Surrogate-model predictions for real and hypothetical materials (not calculations)

Compound & Space group & Case & Method & Result \\
\hline
Li4TeS3 & Amm2 & at 300 K & ML-r²SCAN+rVV10 & isotopically pure lattice thermal conductivity 2.58 W/mK \\
CdMgSe$_{2}$ & Pmn2$_{1}$ & at 300 K & ML-r²SCAN+rVV10 & isotopically pure lattice thermal conductivity 5.2 W/mK \\
LiCd$_{2}$GaS$_{4}$ & I$\bar{4}$2m & at 300 K & ML-r2SCAN & isotopically pure lattice thermal conductivity 7.3 W/mK \\
RbInW$_{2}$O$_{8}$ & P2/c & at 300 K & ML-r2SCAN & isotopically pure lattice thermal conductivity 2.49 W/mK \\
GaAlS$_{3}$ & R3m & temperature: 300 & ML-r2SCAN & isotropic average of the lattice thermal conductivity tensor at 300 K without isotopic disorder (phonon Boltzmann equation, r2SCAN meta-GGA) 15.0 W/mK \\
MnSiO$_{3}$ (manganese metasilicate) & P2$_{1}$/m & at 300 K & ML-r²SCAN+U & isotopically pure lattice thermal conductivity 4.5 W/mK \\
Na2CdSnSe2S2 & C2 & at 300 K & ML-r²SCAN+rVV10 & isotopically pure lattice thermal conductivity 0.89 W/mK \\
PbTiSnO$_{6}$ & Pca2$_{1}$ & at 300 K & ML-r²SCAN+rVV10 & isotopically pure lattice thermal conductivity 7.8 W/mK \\